Estimates for ideal, clean interfaces

cubic MgAg (100)/cubic PbTe (100) interface | ML-r²SCAN+rVV10 (remark: this method failed a lab check: work of separation) | work of separation: 1.01 J/m²
cubic SrMg (100)/cubic Nb (110) interface | ML-r²SCAN+rVV10 | work of separation: 2.14 J/m²
Cmcm Fe3Al2Si4(010) on P63/mmc InSe(0001) | ML-r²SCAN+rVV10 (remark: this method failed a lab check: work of separation) | work of separation: 1.16 J/m²
P63/mmc Tm(0001) on P42/mnm MgH2(110) | ML-r²SCAN+rVV10 (remark: this method failed a lab check: work of separation) | work of separation: 1.7 J/m²